1L zirconium disulfide on a zirconium nitride (100) electrode | ML-r2SCAN+rVV10 with HSE06 band edges (remark: this method failed a lab check) | electron barrier 0.29 eV
1L WSi₂N₄ on a zirconium silicon sulfide electrode | ML-r2SCAN+rVV10 with HSE06 band edges (remark: this method failed a lab check) | electron barrier 1.91 eV
monolayer BiOCl on CoSi2(111) | ML-r2SCAN+rVV10 with HSE06 band edges (remark: this method failed a lab check) | electron barrier 0.24 eV
1L germanium monosulfide on a titanium diselenide electrode | ML-r2SCAN+rVV10 with HSE06 band edges (remark: this method failed a lab check) | electron barrier 2.06 eV
1L gallium(II) sulfide on a niobium carbide (100) electrode | ML-r2SCAN+rVV10 with HSE06 band edges (remark: this method failed a lab check) | electron barrier 0.29 eV
1L zirconium nitride chloride on an arsenic(011̄2) electrode | ML-r2SCAN+rVV10 with HSE06 band edges (remark: this method failed a lab check) | electron barrier 0.22 eV
1L α-In₂Se₃ (octahedral indium down) on a silver(100) electrode | ML-r2SCAN+rVV10 with HSE06 band edges (remark: this method failed a lab check) | electron barrier -0.55 eV
1L indium monoselenide on a copper(111) electrode | ML-r2SCAN+rVV10 with HSE06 band edges (remark: this method failed a lab check) | electron barrier 0.23 eV
1L hafnium diselenide on a nickel(111) electrode | ML-r2SCAN+rVV10 with HSE06 band edges (remark: this method failed a lab check) | electron barrier 0.23 eV
monolayer TiS3 on Bi(0001) | ML-r2SCAN+rVV10 with HSE06 band edges (remark: this method failed a lab check) | electron barrier 0.24 eV
1L platinum disulfide on a Nb₂CS₂ electrode | ML-r2SCAN+rVV10 with HSE06 band edges (remark: this method failed a lab check) | electron barrier 1.42 eV
1L platinum ditelluride on a zirconium silicon sulfide electrode | ML-r2SCAN+rVV10 with HSE06 band edges (remark: this method failed a lab check) | electron barrier 0.85 eV
1L hafnium disulfide on a rhodium ditelluride electrode | ML-r2SCAN+rVV10 with HSE06 band edges (remark: this method failed a lab check) | electron barrier 0.33 eV
1L zirconium trisulfide on an yttrium(0001) electrode | ML-r2SCAN+rVV10 with HSE06 band edges (remark: this method failed a lab check) | electron barrier -0.05 eV
1L hafnium diselenide on a nickel ditelluride electrode | ML-r2SCAN+rVV10 with HSE06 band edges (remark: this method failed a lab check) | electron barrier 0.25 eV
1L arsenene on a nickel disilicide (110) electrode | ML-r2SCAN+rVV10 with HSE06 band edges (remark: this method failed a lab check) | electron barrier 0.68 eV